Estimates from a network trained on simulations for possibly hypothetical materials (not calculations):

Sc$_4$Mn$_3$Al$_{44}$O (Cm) / ML-r²SCAN / max. plasma freq.: 2.88 eV
Nb2InN (R3m) / ML-r²SCAN / max. plasma freq.: 4.75 eV
La2Pd3AgZn4 (P-4m2) / ML-r²SCAN / max. plasma freq.: 4.90 eV
In2Ga9Al (P4/mmm) / ML-r²SCAN / max. plasma freq.: 9.20 eV
N$_4$Cr (I4/m) / ML-r²SCAN / max. plasma freq.: 2.33 eV
F$_2$RhAl$_3$ (P4/mmm) / ML-r²SCAN / max. plasma freq.: 5.40 eV
Ca$_3$Ni$_2$Zn (R$\bar{3}$c) / ML-r²SCAN / max. plasma freq.: 3.88 eV
Y$_4$Al$_9$InSi$_9$Ag$_3$ (Cmmm) / ML-r²SCAN / max. plasma freq.: 4.54 eV
Y$_2$Ir$_4$AlSi$_3$ (P$\bar{4}$m2) / ML-r²SCAN / max. plasma freq.: 4.40 eV
Nb$_2$Mn$_3$Pd (P6$_3$/mmc) / ML-r²SCAN / max. plasma freq.: 1.89 eV
MgRhIrGa$_2$ (P4/nmm) / ML-r²SCAN / max. plasma freq.: 5.26 eV
V3TaPt4 (Pmma) / ML-r²SCAN / max. plasma freq.: 3.56 eV